ordered RuSe0.5S1.5 (R-3), (21-31) facet, from the bulk band edges by ML-HSE06 -> ionization potential (IP) 6.00 eV
lanthanum(III) molybdate (P-421m), (001) facet, from the bulk band edges by ML-HSE06 -> ionization potential (IP) 9.74 eV
O7 Zn1 Zr3 (P21/m), (30-1) facet, from the bulk band edges by ML-HSE06 -> ionization potential (IP) 7.71 eV
La1 Mn1 O6 Sr1 Yb1 (Pc), (100) facet, from the bulk band edges by ML-r²SCAN+U -> ionization potential (IP) 5.37 eV
SnGeMoO6 (P42nm), (110) surface, from the bulk band edges by ML-r²SCAN -> ionization potential (IP) 6.31 eV
Br1 F7 Ni2 Sr2 (P21/m), (10-2) facet, from the bulk band edges by ML-r²SCAN+U -> ionization potential (IP) 6.76 eV
NaBSe2 (R-3c), (02-21) surface, from the bulk band edges by ML-HSE06 -> ionization potential (IP) 5.74 eV
BiAsO4 (Pnc2), (010) surface, from the bulk band edges by ML-HSE06 -> ionization potential (IP) 8.37 eV
silver difluoride (Pna21), (210) facet, from the bulk band edges by ML-HSE06 -> ionization potential (IP) 8.90 eV
ordered Rb0.5Li0.5I (Cmcm), (100) facet, from the bulk band edges by ML-r²SCAN+rVV10 -> ionization potential (IP) 6.08 eV
Ca4 O4 Si1 Sn1 (Pmn21), (230) facet, from the bulk band edges by ML-HSE06 -> ionization potential (IP) 3.26 eV
Ca2 La1 Lu1 O4 (P1), (010) facet, from the bulk band edges by ML-HSE06 -> ionization potential (IP) 3.00 eV
Al1 Ga1 Li6 Mg6 P8 (I-4m2), (114) facet, from the bulk band edges by ML-HSE06 -> ionization potential (IP) 4.81 eV
beta-barium tetraborate, (110) facet, from the bulk band edges by ML-r²SCAN -> ionization potential (IP) 6.58 eV
lanthanum phosphide (P63mc), (21-30) facet, from the bulk band edges by ML-r²SCAN+rVV10 -> ionization potential (IP) 3.73 eV
CaZrF6 (R-3), (11-20) surface, from the bulk band edges by ML-HSE06 -> ionization potential (IP) 11.51 eV